# Output of a DFT surrogate for possibly hypothetical materials (not simulated directly)

ML-HSE06 on a learned potential's paths run on Zn₄Se₃S (space group P4̄3m, No. 215), diffusion of interstitial Zn, ion charge: 2, path: the easiest finished: migration energy ΔE_m = 0.64 eV
ML-r2SCAN with hybrid band edges run on amorphous Al0.6Mg0.4O1.3 on monolayer MoTe2 (remark: a learned potential made the glass; this method failed a lab check) finished: conduction band offset (CBO, the insulator minus the semiconductor) = 2.09 eV
ML-r2SCAN+rVV10 run on C₁₀H₂₂Cl₄N₂Pt (space group P2₁/c, No. 14) finished: estimated bandgap = 2.64 eV
ML-r2SCAN+rVV10 with HSE06 band edges run on MoTe₂ monolayer in contact with ZrTe₂ (remark: this method failed a lab check) finished: barrier height Φ_Bn = 1.17 eV
ML-r2SCAN+rVV10 run on YPt₂(111) on CaGa₄O₇(110), lattice match 2 (remark: this method failed a lab check) finished: W_sep = 2.92 J/m^2
ML-r2SCAN run on amorphous Si28Ge12S42Se18 (remark: a learned potential made the glass) finished: low-frequency dielectric constant = 6.77
ML-DD-RSH-CAM run on Cu₂HgGeSeS₃ (space group Cm, No. 8), As substituting for Se (remark: further charges may be stable) finished: (0/1-) defect level above the top of the valence band = 0.84 eV
ML-HSE06 on a learned potential's paths run on PrY₃O₆ (space group Ia3̄, No. 206), diffusion of interstitial Pr, ion charge: 3, path: the easiest finished: migration energy ΔE_m = 1.13 eV